Output of a DFT surrogate for materials that may not exist.

Crystal; Method; Valence band discontinuity ΔEv (positive if higher in CdZnTe2) [eV]
P-4m2 CdZnTe2(100) [zincblende (110)] on Fm-3m GeTe(100); ML-r2SCAN+rVV10 with HSE06 band edges; -0.79